Estimates, from a fitted model

Columns: ML-estimated band gap [eV]; ML-estimated melting point [K]; ML-estimated coefficient of thermal expansion [×10⁻⁶ K⁻¹]; ML-estimated incompressibility [gigapascals]
Lu2O0.3Te1.5384S1.1306I0.01: 1.3, 1770, 12, 59
RbPb2Cl5: 4.4, 745, 34, 18.6
Sm1.5Bi0.5Sn2O7: 3.8, 1885, 7.8, 182
B4Sn(TeO)4: 1.6, 834, 15, 17.8
SZn(GeN)4: 2.8, 1314, 7.3, 77
K2EuFeSn3Se10: 1.3, 954, 17, 22.4
K0.1InAg0.9Te2: 0.9, 944, 16, 31.5
ZnGaBO4: 4.6, 1615, 6.3, 156
Ba2InGaSe5: 2.3, 1319, 12, 39.2
Rb4Mn6Ge3O17: 2.0, 1470, 11, 77
ScInCuSnO4: 2.0, 1478, 10, 106
Cd3Ga2S6: 2.9, 1273, 7.6, 52
LiHoGeO4 (Pnma): 5.6, 1787, 9, 109
Zn0.98Cd0.02Se: 2.6, 1709, 7.8, 63
NbCu2BiO6: 2.0, 1430, 9, 80
NiGaBO4: 4.1, 1676, 9, 187
Na5Cu14Se10: 1.1, 1066, 29, 46.1
Ca0.92Eu1.08CoO4: 1.9, 1864, 10, 147
Fe1.8Mg0.2TiO4: 1.4, 1666, 8, 150
NaBaCO3F: 6.2, 1285, 20, 51
AgGaGeS0.8Te3.2: 1.0, 879, 11, 31.0
Al3NO3: 6.1, 2271, 5.6, 221
Ba2Mn0.96Ga0.04Ag1.86Se2O2 (I4/mmm): 1.2, 1470, 16, 60
Rb2TbSi3: 0.8, 1232, 21, 28.6
CaMg3NiSe2S3: 1.6, 1489, 15, 61
CaSn0.6Ti0.4O3 (Pm-3m, No. 221): 3.6, 2176, 9, 159
ZnHg3(SI2)2: 2.3, 719, 23, 20.5
Cs3Bi1.08Sb0.92Br9: 2.4, 930, 34, 13.9
CdSe0.85S0.15: 1.8, 1480, 4.4, 54
CdGeCu2S2Se2: 1.7, 1139, 9, 70
Cs2Mg3Al6Zn3S16: 4.2, 1392, 13, 32.5
Tl8SnS6: 1.3, 766, 21, 20.6